Surrogate-model predictions

Calculations on Pm-3m Fe4N(100) on Fm-3m NiSi2(111) with ML-predicted r²SCAN+rVV10 yield an ideal work of separation of 3.7 J m⁻².

With ML-predicted r²SCAN+rVV10, we obtain for Zr3Ge(100) (P42/n) on a Cu6Sn5(001) (C2/c) substrate an ideal work of separation of 3.04 J m⁻².

With ML-predicted r²SCAN+rVV10, we obtain for ScAs(100) (Fm-3m) on a Ti5Al2C3(0001) (R-3m) substrate an ideal work of separation of 3.16 J m⁻².

With ML-predicted r²SCAN+rVV10, we obtain for BN(100) (F-43m) on a ZrOS(100) (P213) substrate an ideal work of separation of 2.63 J m⁻².

Calculations on Ta4N5(100) (I4/m) on a FeSn(10-10) (P6/mmm) substrate with ML-predicted r²SCAN+rVV10 yield an ideal work of separation of 1.75 J m⁻².

With ML-predicted r²SCAN+rVV10, we obtain for Si-terminated RuSi(111) covered by Ca(111) (remark: this method has passed no lab check, and failed one on pairs that react) an ideal work of separation of 2.79 J m⁻².

With ML-predicted r²SCAN+rVV10, we obtain for C2/c Cu6Sn5(001) on Fm-3m RbF(100) (remark: this method failed a lab check: work of separation) an ideal work of separation of 0.37 J m⁻².

With ML-predicted r²SCAN+rVV10, we obtain for Ba(110) on ThO2(110) (fluorite structure) (remark: this method failed a lab check: a work of adhesion's change between two substrates) an ideal work of separation of 0.85 J m⁻².

With ML-predicted r²SCAN+rVV10, we obtain for Zr(0001) on NbB(010) (CrB structure) (remark: this method has passed no lab check, and failed one on pairs that react) an ideal work of separation of 4.38 J m⁻².

With ML-predicted r²SCAN+rVV10, we obtain for Ir(100) (Fm-3m) on a BeO(10-10) (P63mc) substrate (remark: this method failed a lab check: work of separation) an ideal work of separation of 1.47 J m⁻².

With ML-predicted r²SCAN+rVV10, we obtain for RuAl(110) (Pm-3m) on a Ti4O5(101) (I4/m) substrate an ideal work of separation of 4.21 J m⁻².

With ML-predicted r²SCAN+rVV10, we obtain for V2B3(010) (Cmcm) on a Cu2MgSiSe4(110) (Pmn21) substrate (remark: this method failed a lab check: work of separation) an ideal work of separation of 1.9 J m⁻².

Calculations on CoSi(110) (P213) on a Pd16S7(110) (I-43m) substrate with ML-predicted r²SCAN+rVV10 yield an ideal work of separation of 3.37 J m⁻².

With ML-predicted r²SCAN+rVV10, we obtain for In(101) (I4/mmm) on a CrCl3(0001) (R-3) substrate (remark: this method failed a lab check: work of separation) an ideal work of separation of 0.26 J m⁻².

With ML-predicted r²SCAN+rVV10, we obtain for HfN(100) (Fm-3m) on a LaSn3(100) (Pm-3m) substrate an ideal work of separation of 1.66 J m⁻².

With ML-predicted r²SCAN+rVV10, we obtain for Fm-3m TiN(100) on P63/mmc Lu(0001) an ideal work of separation of 2.57 J m⁻².

With ML-predicted r²SCAN+rVV10, we obtain for P3112 V6C5(0001) on P-3m1 Ge2Sb2Te5(0001) (remark: this method failed a lab check: work of separation) an ideal work of separation of 1.34 J m⁻².

Calculations on YCo5(10-10) (P6/mmm) on a V3Ge(110) (Pm-3n) substrate with ML-predicted r²SCAN+rVV10 yield an ideal work of separation of 5.19 J m⁻².

With ML-predicted r²SCAN+rVV10, we obtain for RbDyO2(0001) (R-3m) on an AgLaOS(001) (P4/nmm) substrate an ideal work of separation of 0.66 J m⁻².

With ML-predicted r²SCAN+rVV10, we obtain for ScTe(10-10) (P63/mmc) on a FePt(101) (P4/mmm) substrate an ideal work of separation of 1.47 J m⁻².

Calculations on Ama2 Sr2GeSe4(100) on F-43m GaSb(110) with ML-predicted r²SCAN+rVV10 yield an ideal work of separation of 0.63 J m⁻².

Calculations on Fm-3m TaN(100) on Pm-3m LaZn(110) with ML-predicted r²SCAN+rVV10 yield an ideal work of separation of 2.18 J m⁻².

Calculations on Ni3Si(111) (Pm-3m) on a Li3P(10-10) (P63/mmc) substrate with ML-predicted r²SCAN+rVV10 (remark: this method failed a lab check: work of separation) yield an ideal work of separation of 1.45 J m⁻².

Calculations on Nb2AlC(0001) (P63/mmc) on a LaTe(100) (Fm-3m) substrate with ML-predicted r²SCAN+rVV10 yield an ideal work of separation of 2.11 J m⁻².